Estimated by a model fitted to DFT

We ran estimated r2SCAN+rVV10 on CdZnTe2 (112) [zincblende (110)] on a PbTe (110) substrate and found that its separation work is 0.67 J m⁻².
When KHoS2 (0001) on a Rb2Se3 (110) substrate is calculated with estimated r2SCAN+rVV10, the separation work is 0.5 J m⁻².
We ran estimated r2SCAN+rVV10 on Hf5Al3N (10-11) on a RbO (001) substrate (remark: this method failed a lab check: work of separation) and found that its separation work is 0.3 J m⁻².
When Sb2AsS2 (20-1) on a GaTe (20-1) substrate is calculated with estimated r2SCAN+rVV10, the separation work is 0.31 J m⁻².
When TbZn (110) on a triclinic HfZrO4 (001) [baddeleyite (001)] substrate is calculated with estimated r2SCAN+rVV10 (remark: this method failed a lab check: work of separation), the separation work is 2.08 J m⁻².
When PaAs (100) on a PdCoO2 (01-15) substrate is calculated with estimated r2SCAN+rVV10, the separation work is 3.32 J m⁻².
When Pd (110) on a Cr5B3 (101) substrate is calculated with estimated r2SCAN+rVV10, the separation work is 4.78 J m⁻².
We ran estimated r2SCAN+rVV10 on LaPd3 (100) on a TiAl (110) substrate and found that its separation work is 3.8 J m⁻².
We ran estimated r2SCAN+rVV10 on AuI (001) on a PbSe (110) substrate and found that its separation work is 0.32 J m⁻².
We ran estimated r2SCAN+rVV10 on Cu3Au (110) on an Ag2O (110) substrate (remark: this method failed a lab check: work of separation) and found that its separation work is 2.46 J m⁻².
We ran estimated r2SCAN+rVV10 on I-42d AgGaS2(101) on C2/m Sb2AsS2(20-1) and found that its separation work is 0.44 J m⁻².
We ran estimated r2SCAN+rVV10 on TaIr3 (110) on a RuS2 (100) substrate (remark: this method failed a lab check: work of separation) and found that its separation work is 2.82 J m⁻².
We ran estimated r2SCAN+rVV10 on Ta5Si3 (211) on a MgCu2 (100) substrate and found that its separation work is 3.26 J m⁻².
We ran estimated r2SCAN+rVV10 on CoAl2O4 (100) on a Na3OCl (100) substrate and found that its separation work is 1.99 J m⁻².
When TaB2 (10-11) on a MgB4 (100) substrate is calculated with estimated r2SCAN+rVV10 (remark: this method failed a lab check: work of separation), the separation work is 1.74 J m⁻².
When Pt3Te4 (0001) on a ScAl3 (100) substrate is calculated with estimated r2SCAN+rVV10, the separation work is 1.19 J m⁻².
We ran estimated r2SCAN+rVV10 on LaYO3 (100) on an As2S3 (010) substrate and found that its separation work is 0.59 J m⁻².
When Mo2GaC (0001) on a Ti3Al (0001) substrate is calculated with estimated r2SCAN+rVV10, the separation work is 4.94 J m⁻².
We ran estimated r2SCAN+rVV10 on Ge2Sb2Te5 (0001) on a HfSe3 (001) substrate and found that its separation work is 0.3 J m⁻².
When Os(0001) on V-ended SrVO3(001) (cubic perovskite structure) is calculated with estimated r2SCAN+rVV10 (remark: this method has passed no lab check, and failed one on pairs that react), the ideal work of separation (W_sep) is 1.85 J m⁻².
We ran estimated r2SCAN+rVV10 on P63/mcm Zr5Si3(10-10) on P6222 NbGe2(10-10) and found that its separation work is 3.6 J m⁻².
We ran estimated r2SCAN+rVV10 on Ca (001) in contact with N-terminated ε-TaN-structured TaN (11−21) (remark: this method has passed no lab check, and failed one on pairs that react) and found that its ideal work of separation (W_sep) is 2.41 J m⁻².
We ran estimated r2SCAN+rVV10 on Mo3Ge (100) on a Ta3Al2C (100) substrate and found that its separation work is 4.97 J m⁻².
When Pt2Si (101) on a SrCl2 (110) substrate is calculated with estimated r2SCAN+rVV10 (remark: this method failed a lab check: work of separation), the separation work is 0.65 J m⁻².
We ran estimated r2SCAN+rVV10 on fcc Co (111) on a Cu (100) substrate and found that its separation work is 3.56 J m⁻².
We ran estimated r2SCAN+rVV10 on Bi2O2Te (112) on a BaAl2Te4 (100) substrate and found that its separation work is 0.27 J m⁻².
We ran estimated r2SCAN+rVV10 on Ti (0001) in contact with Ta-terminated Ta2B (001) (remark: this method has passed no lab check, and failed one on pairs that react) and found that its ideal work of separation (W_sep) is 4.66 J m⁻².
We ran estimated r2SCAN+rVV10 on P6/mmm VB2(10-12) on Pm-3m PrMg(100) and found that its separation work is 3.41 J m⁻².
We ran estimated r2SCAN+rVV10 on MgTa2O6 (100) on a NaI (100) substrate and found that its separation work is 0.5 J m⁻².
When CuAl (001) on a WB (112) substrate is calculated with estimated r2SCAN+rVV10, the separation work is 2.96 J m⁻².
We ran estimated r2SCAN+rVV10 on Fm-3m Pb(100) on P4/nmm NdOCl(001) (remark: this method failed a lab check: work of separation) and found that its separation work is 0.25 J m⁻².
We ran estimated r2SCAN+rVV10 on Lu2Sn2O7 (110) on a Sr3BiN (110) substrate and found that its separation work is 1.63 J m⁻².